Machine-learning estimates, not calculations

We ran ML-estimated r2SCAN+rVV10 on the hexagonal InN(0001)A/rhombohedral KPrO2(0001) interface and found that its work of separation is 0.93 J m-2.
We ran ML-estimated r2SCAN+rVV10 on the orthorhombic ScSi(010)/cubic RbI(110) interface (remark: this method failed a lab check: work of separation) and found that its work of separation is 0.35 J m-2.